Surrogate-model predictions

formula & symmetry & case & functional & pairing energy for (I_O–Te_O)^3+ formed from I_O^+ + Te_O^2+ (isolated defects minus complex) [eV] \\
\hline
monoclinic HfO2 & P21/c & complex formed by substitutional iodine on the oxygen site and substitutional tellurium on the oxygen site (I_O–Te_O) & estimated HSE06 hybrid DFT & 0.74 \\